Surrogate-model predictions

- Im-3m V(110) on P3221 SiO2(01-11): surrogate r2SCAN+rVV10 (remark: this method failed a lab check: work of separation) work of separation (WoS) 2.91 J/m^2
- Fm-3m LaSb(100) on Fm-3m Ca(111): surrogate r2SCAN+rVV10 work of separation (WoS) 1.19 J/m^2
- NaCl-type NdTe(100)/tetragonal CdZnTe₂(001) [zincblende (100)]: surrogate r2SCAN+rVV10 (remark: this method failed a lab check: work of separation) work of separation (WoS) 0.86 J/m^2
- FeB-type ZrGe(110)/orthorhombic InGaN₂(010) [wurtzite (10-10)]: surrogate r2SCAN+rVV10 (remark: this method failed a lab check: work of separation) work of separation (WoS) 2.17 J/m^2
- Fm-3m TaN(100) on Ibam SiS2(010): surrogate r2SCAN+rVV10 (remark: this method failed a lab check: work of separation) work of separation (WoS) 0.51 J/m^2
- tetragonal Nb₃B₂(100)/wurtz-stannite Cu₂HgSiS₄(110): surrogate r2SCAN+rVV10 (remark: this method failed a lab check: work of separation) work of separation (WoS) 2.37 J/m^2
- Fd-3m NdPt2(110) on Pnma Ir2Si(010): surrogate r2SCAN+rVV10 work of separation (WoS) 3.69 J/m^2
- ε-GaSe(0001)/β-BaO₂H₂(001): surrogate r2SCAN+rVV10 work of separation (WoS) 0.29 J/m^2
- fcc Cu(110)/hexagonal MgB₂(101̄1): surrogate r2SCAN+rVV10 work of separation (WoS) 2.59 J/m^2
- Sr(001)/TaN-terminated ε-TaN-structured TaN(112̄1): surrogate r2SCAN+rVV10 (remark: this method has passed no lab check, and failed one on pairs that react) interfacial cleavage energy 1.87 J/m^2
- B2 TiTc(111)/trigonal ZrS₂(0001): surrogate r2SCAN+rVV10 (remark: this method failed a lab check: work of separation) work of separation (WoS) 2.08 J/m^2
- orthorhombic YSi(111)/α-W(110): surrogate r2SCAN+rVV10 work of separation (WoS) 3.5 J/m^2